Machine-learning estimates, not calculations

[ML-predicted r²SCAN+rVV10] P4/mmm BaNb4O6(001) on Fm-3m InTe(100): interface separation energy = 1.18 J m-2
[ML-predicted r²SCAN+rVV10] hexagonal YGa2(0001)/orthorhombic InS(101) interface (remark: this method failed a lab check: work of separation): interface separation energy = 2.46 J m-2
[ML-predicted r²SCAN+rVV10] AlB2-type ThNi2(10-11)/monoclinic Ni3Sn4(001) interface: interface separation energy = 2.53 J m-2
[ML-predicted r²SCAN+rVV10] tetragonal Bi2O2Se(103)/rhombohedral KLuS2(10-14) interface: interface separation energy = 1.02 J m-2